Rough figures, taken from calculations and perturbed at random

When the F_O substitutional defect in the first coordination shell of substitutional C on the O site in α-quartz SiO2 is calculated with approximate HSE06 (remark: C_O–F_O(0) has rearranged away from the named sites; the host may rearrange around F_O(0)), the neutral-state association energy is 4.56 eV. When W_i^+6 in HfO2 (polar orthorhombic) is calculated with approximate HSE06, the long-range migration barrier (along [0 0 1]) is 2.76 eV. When W at a Hf site in HfZrO4 (space group Pc) (an ordered alloy) is calculated with approximate HSE06, the E_C − ε(+2/+1) is 2.51 eV. We ran approximate HSE06 on a complex of P in place of one Ge atom and substitutional Y on the Ge sublattice in quartz-type GeO2 and found that its transition level for +1/0 relative to the VBM is 1.41 eV. We ran approximate HSE06 on potassium migration by the interstitial mechanism in Al2O3 (space group C2/m) (θ-phase, charge +1) and found that its hopping barrier for long-range diffusion (along [0 1 0]) is 0.58 eV. When Mn_Au bound to a nearest-neighbour Au vacancy in fcc Au is calculated with approximate r2SCAN, the migration barrier (in all three dimensions) is 1.43 eV. We ran approximate HSE06 on N on S's site next to a vacancy of S in 2H-MoS2 (space group P63/mmc) and found that its E_B (neutral) is 1.19 eV. We ran approximate HSE06 on O on the S sublattice immediately neighbouring N at a site normally held by S in bulk 2H-WS2 (remark: N_S–O_S(0) has its parts in two layers) and found that its binding energy of the neutral pair is 0.13 eV. We ran approximate HSE06 on a C atom occupying a Si site next to a vacancy on the Si site in 4H-SiC (remark: C_Si–v_Si(+1) can rearrange into a lower defect; C_Si–v_Si can rearrange into a lower defect) and found that its +1/0 thermodynamic level (from VBM) is 0.01 eV. When the Be_Ga-Be_Ga complex in β-Ga2O3 (space group C2/m) is calculated with approximate HSE06, the -1/-2 transition level relative to the CBM (downward) is 2.7 eV. When the Ge vacancy beside substitutional As on the Ge sublattice in α-Ge is calculated with approximate HSE06, the defect-pair binding energy for As_Ge(+1) + v_Ge(-1) → As_Ge–v_Ge(0) is 1.16 eV. We ran approximate HSE06 on the nearest-neighbour pair of the V_As defect and O substituting for As in zinc-blende AlAs (remark: the host may rearrange around O_As–v_As(0); O_As–v_As can rearrange into a lower defect) and found that its binding energy (positive if they attract) (Fermi level at mid-gap) is 0.47 eV.